Estimated by a model fitted to DFT

1. TiAl(101) on top of polar orthorhombic hafnia-type ZrO2(110): ML-estimated r2SCAN+rVV10 (remark: this method failed a lab check: a work of adhesion's change between two substrates) work of separation 2.02 J/m²
2. Pm-3n Mo3Ga(100) on P63/mmc VP(10-10): ML-estimated r2SCAN+rVV10 work of separation 3.79 J/m²
3. Im-3m W(100) on an I4/mmm Sr4As2O(001) substrate: ML-estimated r2SCAN+rVV10 (remark: this method failed a lab check: work of separation) work of separation 1.55 J/m²
4. Pnna BiNbO4(010) on I41/amd SrCu2O2(100): ML-estimated r2SCAN+rVV10 work of separation 1.11 J/m²